Rough figures, taken from calculations and perturbed at random.

Within the approximate HSE06 approximation, the solute segregation energy ΔE_seg referenced to a bulk-like site in Ge for Bi in place of Ge or Si at the interface of Ge on Si(110) (1.59×10¹⁴ per cm²) takes the value 0.0 eV.
We report the approximate r²SCAN bulk-to-interface segregation energy ΔE_seg (GaAs bulk reference) for Si in place of Al or Ga at the interface of Al0.25Ga0.75As on GaAs(001) (1.56×10¹⁴ per cm²) as about -0.03 eV.
For the Si₀.₅Ge₀.₅/Ge(001) heterojunction with an interfacial Ge or Si atom replaced by Mg (1.55×10¹⁴ atoms/cm²) (remark: the alloy is an ordered stand-in), the approximate HSE06 bulk-to-interface segregation energy ΔE_seg (Si₀.₅Ge₀.₅ bulk reference) is -0.4 eV.
Approximate HSE06 | Te in place of Ge or Si at the interface of Ge on Si0.25Ge0.75(001) (1.59×10¹⁴ per cm²) (remark: the alloy is an ordered stand-in) | bulk-to-interface segregation energy ΔE_seg (Si₀.₂₅Ge₀.₇₅ bulk reference) | -0.08 eV
With exchange and correlation described by approximate HSE06, the bulk-to-interface segregation energy ΔE_seg (In₀.₅Ga₀.₅P bulk reference) for C substituting for As or P at the In₀.₅Ga₀.₅P/GaAs(001) interface (1.56×10¹⁴ atoms/cm²) is about -0.24 eV.
Our approximate HSE06 estimate of the bulk-to-interface segregation energy ΔE_seg (GaSb bulk reference) for substitutional B on the Ga site at the InAs/GaSb(001) interface (1.33×10¹⁴ atoms/cm²) is 0.0 eV.
The approximate r²SCAN number for the bulk-to-interface segregation energy ΔE_seg (InP bulk reference) of the fluorine interstitial at the interface between In₀.₅Al₀.₅As and the InP(001) substrate (0.72×10¹⁴ atoms/cm²) is -0.4 eV.
Within approximate r²SCAN, the solute segregation energy ΔE_seg referenced to a bulk-like site in Si for the Cl interstitial at the interface between Si₀.₇₅Ge₀.₂₅ and the Si(110) substrate (0.6×10¹⁴ atoms/cm²) (remark: the alloy is an ordered stand-in) comes to -0.2 eV.
The solute segregation energy ΔE_seg referenced to a bulk-like site in Ge that approximate r²SCAN assigns to Sn in place of Ge or Si at the interface of Ge on Si(110) (0.8×10¹⁴ per cm²) is about -0.05 eV.
Evaluating the solute segregation energy ΔE_seg referenced to a bulk-like site in Ge for the Li interstitial at the interface between Si₀.₅Ge₀.₅ and the Ge(001) substrate (1.55×10¹⁴ atoms/cm²) (remark: the alloy is an ordered stand-in) with approximate HSE06 gives about -0.10 eV.
For reference, the approximate r²SCAN bulk-to-interface segregation energy ΔE_seg (Al₀.₅Ga₀.₅As bulk reference) for O in place of As at the interface of Al0.5Ga0.5As on GaAs(001) (1.56×10¹⁴ per cm²) is 0.0 eV.
Turning to substitutional B on Ge or Si sites at the Ge/Si(001) interface (1.69×10¹⁴ atoms/cm²), the approximate r²SCAN solute segregation energy ΔE_seg referenced to a bulk-like site in Si amounts to -0.30 eV.
For phosphorus occupying the germanium site at the interface of GaAs grown on (001)-oriented germanium (1.55×10¹⁴ atoms/cm²), approximate r²SCAN gives the solute segregation energy ΔE_seg referenced to a bulk-like site in Ge as about -0.14 eV.
For reference, the approximate r²SCAN solute segregation energy ΔE_seg referenced to a bulk-like site in Si for Cu as an interstitial at the interface of Ge on Si(110) (0.8×10¹⁴ per cm²) (remark: another sort of site lies lower) is about 0.07 eV.
Modelling O in place of As at the interface of AlAs on GaAs(001) (1.56×10¹⁴ per cm²) (remark: a nearly equal site gives another shift) with approximate HSE06, one finds that the bulk-to-interface segregation energy ΔE_seg (AlAs bulk reference) is about 0.0 eV.
